Surrogate-model predictions

ML-predicted HSE06 run on o-hafnium oxide in Pca2_1, #29, lithium replacing hafnium neighboring a potassium interstitial (Li_{Hf}–K_{i}) finished: association energy for (Li_{Hf}-K_{i})[-2] formed from Li_{Hf}[-3] + K_{i}[+1] (positive = bound) = 1.72 eV